amorphous In64Zn27Ge9 oxide by ML-r²SCAN+rVV10 (remark: a learned potential made the glass) => formation energy -1.72 eV/atom
amorphous La-doped ZrO2 (18 cation % La) by ML-r²SCAN+rVV10 (remark: a learned potential made the glass) => formation energy -3.70 eV/atom
amorphous Ti17.9Ga11.3Sc7.3O63.6 by ML-r²SCAN+rVV10 (remark: a learned potential made the glass) => formation energy -3.05 eV/atom
amorphous Hf-doped Nb2O5 (11 cation % Hf) by ML-r²SCAN+rVV10 (remark: a learned potential made the glass) => formation energy -2.93 eV/atom
amorphous Hf31Y3.4O62.3N3.3 by ML-r²SCAN+rVV10 (remark: a learned potential made the glass) => formation energy -3.64 eV/atom
amorphous Si35Mg3.9O35.4N25.7 by ML-r²SCAN+rVV10 (remark: a learned potential made the glass) => formation energy -2.07 eV/atom
amorphous Si71Al29 oxynitride with 7% N by ML-r²SCAN+rVV10 (remark: a learned potential made the glass) => formation energy -2.84 eV/atom
amorphous Si60Al22Y18 oxynitride with 33% N by ML-r²SCAN+rVV10 (remark: a learned potential made the glass) => formation energy -2.51 eV/atom
amorphous tin-selenium-sulfur (40 at.% Sn, 21 at.% Se and 39 at.% S) by ML-r²SCAN+rVV10 (remark: a learned potential made the glass) => formation energy -0.31 eV/atom
amorphous gallium-germanium-selenium (18 at.% Ga, 30 at.% Ge and 52 at.% Se) by ML-r²SCAN+rVV10 (remark: a learned potential made the glass) => formation energy -0.30 eV/atom
amorphous boron-carbon (42 at.% B and 58 at.% C, density 2.315 g/cm³) by ML-r²SCAN+rVV10 (remark: a learned potential made the glass) => formation energy 0.42 eV/atom
amorphous germanium-arsenic-tellurium-sulfur (19 at.% Ge, 34 at.% As, 10 at.% Te and 37 at.% S) by ML-r²SCAN+rVV10 (remark: a learned potential made the glass) => formation energy -0.07 eV/atom